Estimated by a model fitted to DFT

crystal	method	remark	result
P63/mmc Zr2InN(0001) on P63/mmc Re(10-11)	surrogate r2SCAN+rVV10	-	work of separation (WoS) 5.19 J/m²
cubic Nb3Pt (110) grown on orthorhombic Ca2Ge (011)	surrogate r2SCAN+rVV10	this method failed a lab check: work of separation	work of separation (WoS) 2.51 J/m²
Al(001) on Nb2C(01−11) (anti-CdI2 structure)	surrogate r2SCAN+rVV10	this method has passed no lab check, and failed one on pairs that react	interfacial cleavage energy 3.16 J/m²
orthorhombic LaGaO3 (100) grown on rhombohedral KPrO2 (10-14)	surrogate r2SCAN+rVV10	-	work of separation (WoS) 0.92 J/m²
tetragonal TaP (001) grown on cubic ScAs (100)	surrogate r2SCAN+rVV10	-	work of separation (WoS) 2.71 J/m²
cubic TaN (100) grown on cubic Ge (100)	surrogate r2SCAN+rVV10	this method failed a lab check: work of separation	work of separation (WoS) 1.72 J/m²
cubic Co2MnSi (110) grown on cubic LaMg (110)	surrogate r2SCAN+rVV10	-	work of separation (WoS) 2.89 J/m²
CsCl-type ErMg (111) grown on rhombohedral MnTiO3 (0001)	surrogate r2SCAN+rVV10	this method failed a lab check: work of separation	work of separation (WoS) 2.9 J/m²
hexagonal Pt2Si3 (0001) grown on matlockite-type NdOCl (001)	surrogate r2SCAN+rVV10	this method failed a lab check: work of separation	work of separation (WoS) 0.45 J/m²
tetragonal CoPt (101) grown on α-B6O (0001)	surrogate r2SCAN+rVV10	this method failed a lab check: work of separation	work of separation (WoS) 3.72 J/m²
Cu(001) on SiC(110) (zinc blende structure)	surrogate r2SCAN+rVV10	this method failed its lab check	interfacial cleavage energy 2.88 J/m²
hexagonal NbAu2 (10-10) grown on hexagonal TiB2 (0001)	surrogate r2SCAN+rVV10	-	work of separation (WoS) 6.12 J/m²
NaCl-type HgPo (110) grown on orthorhombic perovskite GdGaO3 (100)	surrogate r2SCAN+rVV10	this method failed a lab check: work of separation	work of separation (WoS) 0.67 J/m²
orthorhombic Pt2Ge3 (100) grown on hexagonal MoTe2 (0001)	surrogate r2SCAN+rVV10	this method failed a lab check: work of separation	work of separation (WoS) 1.01 J/m²
cubic PrB6 (111) grown on rhombohedral BaTiF6 (01-12)	surrogate r2SCAN+rVV10	this method failed a lab check: work of separation	work of separation (WoS) 0.7 J/m²
hexagonal YCu5 (11-21) grown on L12 PaIr3 (100)	surrogate r2SCAN+rVV10	-	work of separation (WoS) 4.31 J/m²